{"formula": "Zn/4H-SiC(000-1)", "xc": "ML-r²SCAN with HSE06 band edges", "remark": "this method failed a lab check", "φBn [eV]": 2.7}
{"formula": "HfPt3 on O-terminated diamond(110)", "xc": "ML-r²SCAN with HSE06 band edges", "remark": "this method failed a lab check", "φBn [eV]": 3.6}
{"formula": "Yb3Si5 on ZnO(0001)", "xc": "ML-r²SCAN with HSE06 band edges", "remark": "this method failed a lab check", "φBn [eV]": -0.6}
{"formula": "Pd3B/diamond(111)", "xc": "ML-r²SCAN with HSE06 band edges", "remark": "this method failed a lab check", "φBn [eV]": 4.2}
{"formula": "TaNi3/InAlAs2(001)", "xc": "ML-r²SCAN with HSE06 band edges", "remark": "this method failed a lab check", "φBn [eV]": 0.6}
{"formula": "TaNi3/Si(111)", "xc": "ML-r²SCAN with HSE06 band edges", "remark": "this method failed a lab check", "φBn [eV]": 0.6}
{"formula": "TaV2/Ga2AsP(001)", "xc": "ML-r²SCAN with HSE06 band edges", "remark": "this method failed a lab check", "φBn [eV]": 1.1}
{"formula": "Sn4As3/β-Ga2O3(100)", "xc": "ML-r²SCAN with HSE06 band edges", "remark": "this method failed a lab check", "φBn [eV]": 0.7}
{"formula": "AuGa2/AlGaN2(000-1)", "xc": "ML-r²SCAN with HSE06 band edges", "remark": "this method failed a lab check", "φBn [eV]": 2.1}
{"formula": "HfCo2 on AlGaN2(000-1)", "xc": "ML-r²SCAN with HSE06 band edges", "remark": "this method failed a lab check", "φBn [eV]": 1.8}
{"formula": "NiAs2/H-terminated diamond(110)", "xc": "ML-r²SCAN with HSE06 band edges", "remark": "this method failed a lab check", "φBn [eV]": 4.9}
{"formula": "YB12/F-terminated diamond(110)", "xc": "ML-r²SCAN with HSE06 band edges", "remark": "this method failed a lab check", "φBn [eV]": 0.8}
{"formula": "V3Pt on AlGaN2(000-1)", "xc": "ML-r²SCAN with HSE06 band edges", "remark": "this method failed a lab check", "φBn [eV]": 2.0}
{"formula": "Nb3Pt on diamond(001)", "xc": "ML-r²SCAN with HSE06 band edges", "remark": "this method failed a lab check", "φBn [eV]": 3.9}
{"formula": "Ni2In/3C-SiC(110)", "xc": "ML-r²SCAN with HSE06 band edges", "remark": "this method failed a lab check", "φBn [eV]": 0.7}
{"formula": "VN/AlN(000-1)", "xc": "ML-r²SCAN with HSE06 band edges", "remark": "this method failed a lab check", "φBn [eV]": 3.0}